Estimates for ideal, clean interfaces

Im-3m W(111) covered by P6/mmm LaZn₅(0001) / ML-predicted r2SCAN+rVV10 / work of separation 3.46 J/m^2
R-3m B₁₃C₂(0001) covered by I4/mmm NbPd₃(112) / ML-predicted r2SCAN+rVV10 / work of separation 4.04 J/m^2
P2₁3 PdGa(100) covered by P4₂/mnm TaO₂(110) / ML-predicted r2SCAN+rVV10 / work of separation 1.17 J/m^2
Al₂O₃(01−12) (corundum structure)–Al(001) interface / ML-predicted r2SCAN+rVV10 (remark: this method failed a lab check: a work of adhesion's change between two substrates) / work of separation 1.07 J/m^2